amorphous Si22Se52S26 was studied in an ML model of a learned potential, where its specific mass equals 2.84 g/cm³.